Machine-learning estimates, not calculations

ML-r2SCAN run on Si in #227, migration of the Br interstitial, diamond-cubic, q = -1 finished: migration barrier = 1.07 eV